Surrogate-model predictions

## hexagonal Zr(10-10) with a hexagonal La(0001) overlayer
ML-predicted r2SCAN+rVV10 results
work of separation: 2.6 J m⁻²

## hexagonal Os(10-11) with a hexagonal Zr(0001) overlayer
ML-predicted r2SCAN+rVV10 results
work of separation: 5.8 J m⁻²

## orthorhombic TlAgTe(001) with a tetragonal Mn2Au(110) overlayer
ML-predicted r2SCAN+rVV10 results
remark: this method failed a lab check: work of separation
work of separation: 1.4 J m⁻²

## cubic Na2Se(110) with a cubic BaSe(100) overlayer
ML-predicted r2SCAN+rVV10 results
work of separation: 0.6 J m⁻²

## orthorhombic Mo2C(101) with a cubic Ir(111) overlayer
ML-predicted r2SCAN+rVV10 results
work of separation: 4.6 J m⁻²

## I4/mcm CoSn2(100) on Fm-3m Na2O(110)
ML-predicted r2SCAN+rVV10 results
remark: this method failed a lab check: work of separation
work of separation: 1 J m⁻²

## monoclinic Nb2Se(001) with a tetragonal Nb3B2(111) overlayer
ML-predicted r2SCAN+rVV10 results
work of separation: 2.9 J m⁻²

## monoclinic TaSb2(001) with a trigonal TiSe2(0001) overlayer
ML-predicted r2SCAN+rVV10 results
work of separation: 1.6 J m⁻²

## tetragonal MgSiAs2(110) with a cubic LaS(100) overlayer
ML-predicted r2SCAN+rVV10 results
remark: this method failed a lab check: work of separation
work of separation: 1.3 J m⁻²

## tetragonal SnO2(100) with a monoclinic Nb2Se(100) overlayer
ML-predicted r2SCAN+rVV10 results
remark: this method failed a lab check: work of separation
work of separation: 2 J m⁻²

## rhombohedral LaAlO3(10-14) with a monoclinic Pt3Si(10-1) overlayer
ML-predicted r2SCAN+rVV10 results
remark: this method failed a lab check: work of separation
work of separation: 1.9 J m⁻²

## tetragonal YSi2(101) with a cubic NbIr3(100) overlayer
ML-predicted r2SCAN+rVV10 results
work of separation: 5 J m⁻²